Estimates, from a fitted model

# ML-estimated volume per atom [Å³]; ML-estimated energy of formation [eV/atom]; ML-estimated bulk modulus [gigapascals]
KAlMo2O8: 15.7 -2.36 32.7
Sr3Mo2Te12O33: 15.3 -1.58 41.1
Na9Sc2PF20: 12.9 -3.40 43.2
Ag3Sb0.06As0.94S3: 21 -0.17 28.2
TiPb2F8: 14.5 -2.92 47.4
Cs2Hg2FeI8: 43 -0.82 11.8
Er2TeSe4: 26 -1.45 52
AgSP: 20 -0.20 53
SrC12F10: 13.3 -1.09 12.1
CsCoI3: 38 -0.94 13.4
CaFe6Al6 (space group Cmcm): 14.5 -0.28 118
SrSiP2O8: 11.7 -2.96 86
Rb2CoGeO4: 17.3 -1.84 58
KCdSiAs2: 25 -0.40 37.9
Hg4N2Br3: 24 -0.11 35.7
Cs2Sr2H2I4Br2O: 34 -1.76 15.4